Output of a DFT surrogate for possibly hypothetical materials

With ML-r2SCAN with HSE06's shift, we obtain for amorphous Hf–Ge–O (29.3 at.% Hf, 4 at.% Ge and 66.7 at.% O) (remark: a learned potential made the glass; this method failed a lab check) a predicted Tauc gap of 5.36 eV.
With ML-r2SCAN with HSE06's shift, we obtain for non-crystalline Si-Ba-Al-O-N (cation ratio Si:Ba:Al = 43:31:26, N/(N+O) = 0.24) (remark: a learned potential made the glass; this method failed a lab check) a predicted Tauc gap of 4.68 eV.
Calculations on non-crystalline InZnWOx (In:Zn:W = 59:21:20) with ML-r2SCAN with HSE06's shift (remark: a learned potential made the glass; this method failed a lab check) yield a predicted Tauc gap of 3.23 eV.
With ML-r2SCAN with HSE06's shift, we obtain for a-Ga–Si–As (70 at.% Ga, 14 at.% Si and 16 at.% As) (remark: a learned potential made the glass; this method failed a lab check) a predicted Tauc gap of 1.00 eV.
With ML-r2SCAN with HSE06's shift, we obtain for non-crystalline Zr-La-O-N (cation ratio Zr:La = 88:12, N/(N+O) = 0.2) (remark: a learned potential made the glass; this method failed a lab check) a predicted Tauc gap of 3.62 eV.
Calculations on non-crystalline Ag–Cu–Se (17 at.% Ag, 7 at.% Cu and 76 at.% Se) with ML-r2SCAN with HSE06's shift (remark: a learned potential made the glass; this method failed a lab check) yield a predicted Tauc gap of 0.80 eV.
With ML-r2SCAN with HSE06's shift, we obtain for amorphous Zr74Sc17Ca9 oxide (remark: a learned potential made the glass; this method failed a lab check) a predicted Tauc gap of 5.18 eV.
With ML-r2SCAN with HSE06's shift, we obtain for non-crystalline Si-La-O-N (cation ratio Si:La = 55:45, N/(N+O) = 0.33) (remark: a learned potential made the glass; this method failed a lab check) a predicted Tauc gap of 4.35 eV.
With ML-r2SCAN with HSE06's shift, we obtain for non-crystalline Si-Mg-O-N (cation ratio Si:Mg = 96:4, N/(N+O) = 0.45) (remark: a learned potential made the glass; this method failed a lab check) a predicted Tauc gap of 5.20 eV.
Calculations on amorphous Si80Fe20 oxynitride with 53% N with ML-r2SCAN with HSE06's shift (remark: a learned potential made the glass; this method failed a lab check) yield a predicted Tauc gap of 3.95 eV.
Calculations on amorphous Al43Y35Ti22 oxynitride with 50% N with ML-r2SCAN with HSE06's shift (remark: a learned potential made the glass; this method failed a lab check) yield a predicted Tauc gap of 3.45 eV.
With ML-r2SCAN with HSE06's shift, we obtain for non-crystalline Si–Te–S (25 at.% Si, 61 at.% Te and 14 at.% S) (remark: a learned potential made the glass; this method failed a lab check) a predicted Tauc gap of 0.97 eV.